Estimates for ideal, clean interfaces

[surrogate r²SCAN+rVV10] Al(111) on NbB(111) (CrB structure) (remark: this method has passed no lab check, and failed one on pairs that react): work of separation W_sep = 3.26 J/m2
[surrogate r²SCAN+rVV10] Ta2N(11-2-1) with a Tc(0001) overlayer: work of separation W_sep = 4.65 J/m2
[surrogate r²SCAN+rVV10] AuSn(0001) with a FeNi3(111) overlayer: work of separation W_sep = 2.74 J/m2
[surrogate r²SCAN+rVV10] HfH2(101) with a V3Ge(111) overlayer: work of separation W_sep = 3.18 J/m2
[surrogate r²SCAN+rVV10] Pd(110) with a FePt(001) overlayer: work of separation W_sep = 4.8 J/m2
[surrogate r²SCAN+rVV10] MnIr(101) with a LaZn(100) overlayer: work of separation W_sep = 3.13 J/m2
[surrogate r²SCAN+rVV10] α-W(110) with a NiMnSb(110) overlayer: work of separation W_sep = 3.72 J/m2
[surrogate r²SCAN+rVV10] Pm-3m BaNbO3(100) on Pnnm RuAs2(010) (remark: this method failed a lab check: work of separation): work of separation W_sep = 1.31 J/m2
[surrogate r²SCAN+rVV10] MgCl2(0001) with an YbSi2(11-20) overlayer (remark: this method failed a lab check: work of separation): work of separation W_sep = 0.31 J/m2
[surrogate r²SCAN+rVV10] TlBr(110) with a CdP2(100) overlayer: work of separation W_sep = 0.6 J/m2
[surrogate r²SCAN+rVV10] MgRh2O4(110) with a ZnGa2O4(110) overlayer: work of separation W_sep = 2.97 J/m2
[surrogate r²SCAN+rVV10] Ir2Si(001) with an Ir2P(111) overlayer: work of separation W_sep = 3.54 J/m2